Estimated by a model fitted to DFT

According to ML-estimated r2SCAN+rVV10, Hf (0001) on a VB (101) (CrB structure) substrate (remark: this method has passed no lab check, and failed one on pairs that react) has a work of interfacial separation per unit area of 4.56 J/m2. According to ML-estimated r2SCAN+rVV10, Fm-3m Ir(111) on P-62m CaAgAs(0001) (remark: this method failed a lab check: work of separation) has an interface separation energy of 1.84 J/m2.